# A fitted model's guesses for real and hypothetical materials (not simulated directly)

At the ML-r²SCAN level, La0.53B0.29Si0.18O1.59 glass (remark: a learned potential made the glass) shows a static dielectric constant of 15.4.
According to ML-r²SCAN, Ti0.66Bi0.34O1.83 glass (remark: a learned potential made the glass) has a static dielectric constant of 32.1.
At the ML-r²SCAN level, As43Hf57 glass (remark: a learned potential made the glass) shows a static dielectric constant of 18.4.
At the ML-r²SCAN level, La0.8Zr0.2O1.6 glass (remark: a learned potential made the glass) shows a static dielectric constant of 26.4.